Predictions of a model fitted to DFT for materials that may not exist:

Q: What does ML-r²SCAN+rVV10 with HSE06 band edges give for InP(110) (F-43m) on top of CdZnTe2(100) (P-4m2) [zincblende (110)]?
A: The valence band offset ΔE_v (positive if lower in CdZnTe2) is -0.26 eV.

Q: What does ML-HSE06 hybrid DFT give for AuCa6Ga18O6S36Sc5 (No. 1)?
A: The formation energy per atom is -1.42 eV/atom.